Approximate values from a learned model (not first-principles results):

With ML-r2SCAN meta-GGA, we obtain for Lu6Sc5SiO17N in Cm a hole mass of 9 m_e.
Calculations on PrSF in P63/mmc with ML-r2SCAN meta-GGA yield a hole mass of 1.0 m_e.
Calculations on AgHgSI in R3m with ML-r2SCAN+rVV10 yield a hole mass of 0.8 m_e.
With ML-r2SCAN meta-GGA, we obtain for LiPaTeS2 in P21/m a hole mass of 0.9 m_e.
With ML-r2SCAN meta-GGA, we obtain for Li3Mg6Al9Te10S12 in P42/mnm a hole mass of 2.7 m_e.
Calculations on HfV(BO3)2 in R-3 with ML-r2SCAN+U yield a hole mass of 14 m_e.
With ML-r2SCAN+U, we obtain for Mn2In2O7 (manganese indium oxide) in Fd-3m a hole mass of 2.4 m_e.
With ML-r2SCAN meta-GGA, we obtain for RbBaAsO4 in Pnma a hole mass of 6 m_e.
Calculations on AcHO in P63/mmc with ML-r2SCAN meta-GGA yield a hole mass of 1.2 m_e.
Calculations on Mg3Mn2O7 (magnesium manganese oxide) in Cmc21 with ML-r2SCAN+U yield a hole mass of 6 m_e.
Calculations on ThScIO6 in P-31c with ML-r2SCAN meta-GGA yield a hole mass of 2.7 m_e.
Calculations on Na2Ba(TeO3)2 in R-3m with ML-r2SCAN meta-GGA yield a hole mass of 5 m_e.